Hf20Ti13.3O66.7 glass
functional: ML-r2SCAN with HSE06's shift
remark: a learned potential made the glass; this method failed a lab check
estimated Tauc gap: 4.23 eV